Rough figures, taken from calculations and perturbed at random

1. monoclinic HfO2, nearest-neighbor pair of substitutional Ta on the Hf sublattice and a Sr_Hf substitution: approximate HSE06 (remark: the host may rearrange around Sr_Hf–Ta_Hf(+1)) +1/0 thermodynamic level below the CBM 4.75 eV
2. corundum (Al2O3), C on O's site next to Zn on Al's site: approximate HSE06 (remark: C_O–Zn_Al(-2) is lower with its parts further apart) E_C − ε(-1/-2) 3.35 eV
3. bulk hexagonal BN, C occupying one B site directly beside a single O atom replacing N: approximate HSE06 ε(0/-1) measured down from the conduction band edge 0.06 eV
4. wurtzite GaN (P63mc), Ge_Ga-S_N pair: approximate HSE06 (remark: at or just beyond a band edge in HSE06) charge transition level (+2/0) below the conduction band minimum -0.06 eV